# Predictions of a model fitted to DFT for real and hypothetical materials (not simulated directly)

NbVP in Pnma, #62, neutral missing vanadium atom, at the V-rich extreme by ML-DFT-r2SCAN -> ΔEf 1.42 eV
NbZn₂In(112) surface in P4/mmm, #123 by ML-DFT-r2SCAN -> vacuum work function 4.30 eV
AgY₁₄Ga₃S₁₂(010) surface in Cm, #8 by ML-DFT-r2SCAN -> vacuum work function 3.00 eV
TiO(SO₃) in P2₁/c, #14 by ML-r2SCAN+U -> formation energy -2.21 eV per atom
Fe8Co13Sb8 in I-4m2, (112) surface by ML-DFT-r2SCAN -> surface formation energy 1.35 J m-2
SAg3 in Cmmm by ML-DFT-HSE06 -> predicted VBM–CBM gap 0.00 eV
melt-quenched amorphous Zr–Ta–O (28.8 at.% Zr, 3.9 at.% Ta and 67.3 at.% O) by ML-r2SCAN+rVV10 (remark: a learned potential made the glass) -> volumetric mass density 5.90 g/cm3
1L MoS₂ contacted by Ta₂Se by ML-r2SCAN+rVV10 with HSE06 band edges (remark: this method failed a lab check) -> φBn 0.15 eV
amorphous Al64La36 oxynitride with 47% N by ML-r2SCAN+rVV10 (remark: a learned potential made the glass) -> elastic modulus 119 GPa
Rb₃Sm₂YSe₄S₂ in P2/m, #10 by ML-DFT-r2SCAN -> mean κ_lat at room temperature with no phonon–isotope scattering (r2SCAN phonon BTE) 2.33 W/(m·K)
HfSiS(001) (P4/nmm) contact to Ge₂As₂Te₅(0001) (P3̄m1) by ML-r2SCAN+rVV10 with HSE06 band edges (remark: this method failed a lab check) -> φBn 0.24 eV
Zr₅P₂Te₄ (2L) by ML-r2SCAN+rVV10 (remark: this method failed a lab check) -> reversible work of separation per unit interface area 0.381 J m-2
Pt₃Sn(111) bonded to LaPO₄(010) (monazite structure) by ML-r2SCAN+rVV10 with HSE06 band edges -> φBn 4.23 eV
CrN in Fm3̄m, #225, single Cr ↔ N site swap, charge: 0 by ML-DFT-r2SCAN -> antisite pair formation energy (nearby sites) 13.86 eV
CuGa₂AsTe₂ in I4̄m2, #119, neutral missing Cu atom, at the Cu-rich extreme by ML-DFT-r2SCAN -> ΔEf 0.05 eV
β-AlIn0.5Ga0.5O3/β-Al0.5Ga1.5O3 on β-Ga2O3(010) by an ML model of a dielectric-dependent hybrid with spin–orbit coupling (remark: this method failed a lab check) -> Ev(first layer) - Ev(second layer) -0.12 eV